La3Fe5O12 in #230, neutral O-site vacancy (VO), O-rich chemical potentials | ML-r²SCAN | E_form 4.25 eV
Al2Te2Se in Cmc21, neutral Te vacancy, Te-rich | ML-r²SCAN | E_form 2.55 eV
VW2O6 in #136, neutral vanadium-site vacancy (v_V), V-rich chemical potentials | ML-r²SCAN | E_form 3.54 eV
OsAsS in P21/c, neutral S vacancy, S-rich | ML-r²SCAN | E_form 4.71 eV
Mn6Nb7B10 in #99, neutral B-site vacancy (VB), B-rich chemical potentials | ML-r²SCAN | E_form 1.87 eV
Na3Sc3ZrSe8 in #166, neutral Se-site vacancy (VSe), Se-rich chemical potentials | ML-r2SCAN+rVV10 | E_form 4.15 eV
Ba2Sc2O4(CO3) in P-3m1, neutral O vacancy, O-rich | ML-r²SCAN | E_form 4.69 eV
Pd8Ga2Te in P4/mmm, neutral Ga vacancy, Ga-rich | ML-r²SCAN | E_form 3.14 eV
Ir2W9 in #14, neutral Ir-site vacancy (VIr), Ir-rich chemical potentials | ML-r²SCAN | E_form 3.64 eV
HfTaO4 in #14, neutral Ta-site vacancy (VTa), Ta-rich chemical potentials | ML-r²SCAN | E_form 0.45 eV
CaIn2S4 in #66, neutral In-site vacancy (VIn), In-rich chemical potentials | ML-r²SCAN | E_form 4.33 eV
PbFCl-type LaSF, neutral F-site vacancy (VF), F-rich chemical potentials | ML-r²SCAN | E_form 6.18 eV
CdSbP in #5, neutral P-site vacancy (VP), P-rich chemical potentials | ML-r²SCAN | E_form 1.52 eV
K4In2S5 in P-1, neutral S vacancy, S-rich | ML-r²SCAN | E_form 2.12 eV
YGa3Cu4O12 in #61, neutral Y-site vacancy (VY), Y-rich chemical potentials | ML-r²SCAN | E_form 14.00 eV
AuInSeS in #24, neutral Au-site vacancy (VAu), Au-rich chemical potentials | ML-r²SCAN | E_form 1.10 eV
YSc2SnN in P4/mmm, neutral Sc vacancy, Sc-rich | ML-r²SCAN | E_form 1.10 eV
CaBr4Ga8 in #139, neutral Ca-site vacancy (VCa), Ca-rich chemical potentials | ML-r²SCAN | E_form 3.03 eV
Ba2CuO2Br in #166, neutral Ba-site vacancy (VBa), Ba-rich chemical potentials | ML-r²SCAN | E_form 7.00 eV
Pr4MoN5 in I4/m, neutral N vacancy, N-rich | ML-r²SCAN | E_form 2.08 eV
SrGa2Ge2O8 in P21/c, neutral O vacancy, O-rich | ML-r²SCAN | E_form 3.58 eV
Sr2Mg5Cu2As6Rh in #113, neutral Mg-site vacancy (VMg), Mg-rich chemical potentials | ML-r²SCAN | E_form 2.22 eV
NiSc4N3 in P63/mmc, neutral N vacancy, N-rich | ML-r²SCAN | E_form 4.10 eV
Sc2CaGa in #225, neutral Ga-site vacancy (VGa), Ga-rich chemical potentials | ML-r²SCAN | E_form 2.99 eV
NaEuS2 in R-3m, neutral Eu vacancy, Eu-rich | ML-r2SCAN+rVV10 | E_form 7.74 eV
Ti4Rh4SnBi3 in #215, neutral Bi-site vacancy (VBi), Bi-rich chemical potentials | ML-r²SCAN | E_form 3.61 eV
Si3B22C4 in P1, neutral C vacancy, C-rich | ML-r²SCAN | E_form 2.87 eV
MgPdAs in #216, neutral Mg-site vacancy (VMg), Mg-rich chemical potentials | ML-r²SCAN | E_form 2.25 eV
Cd3Fe5Ga4S16 in #1, neutral Fe-site vacancy (VFe), Fe-rich chemical potentials | ML-r2SCAN+rVV10 | E_form 2.10 eV
Ba2MgBiAs in Cmc21, neutral As vacancy, As-rich | ML-r²SCAN | E_form 3.58 eV
Li3P in #223, neutral P-site vacancy (VP), P-rich chemical potentials | ML-r2SCAN+rVV10 | E_form 4.18 eV
Tl2Ag2GeSe4 in #72, neutral Ag-site vacancy (VAg), Ag-rich chemical potentials | ML-r2SCAN+rVV10 | E_form 0.44 eV